Estimates, from a fitted model

# ML-estimated band gap [eV]; ML-estimated bulk modulus B [GPa]
TmCdLa5O10 4.56 122
Sr2MnMoS6 1.37 50
Rb0.15Cs1.85PtCl6 2.15 12.1
HoFe0.71Cr0.29O3 1.92 184
Tl2SbP2S7 2.24 18.9
TbCu3Te2.7Au0.3 0.45 59
Eu(AlSe2)2 (No. 70) 2.77 37.7
Eu2Fe0.05Si0.95O4 2.53 98
Ca2ErTaO6 4.61 152
Tl2InAlTe4 1.05 21.4
V1.26Ti0.74PbO6 2.48 79
Cu1.64Ag0.36ZnSnSe4 0.99 59
Cs2Zn2Te3 2.62 19.4
Tl2S0.01O2.99 2.34 145
HoTeO (Cmce) 1.01 82
RbAl5S8 (No. 12) 3.59 30.5
SeP2S2 2.59 14.1
NaFeSe2 (No. 166) 0.77 29.3
Ag2In2GeO6 2.49 126
CaZrO0.09S2.91 2.15 76
SnS1.94Se0.06 2.13 30.1
InTeOs 0.38 82
BaIr6O8I4 1.29 67
Li2H3C3N3O4 5.10 24.1
Sc2GaP3O12 6.09 102
Mn2GaTe4Ag 1.68 38.3
CsAs0.2Sb0.8Te2 0.55 16.1
In3Ag4Bi8Br3O17 2.17 68
Cs2InAgF0.15Br5.85 2.36 25.4
Be2Gd2O5 6.15 167
Eu3CrO5 1.55 141
Sr8Al2PbSe2S10 2.71 48.8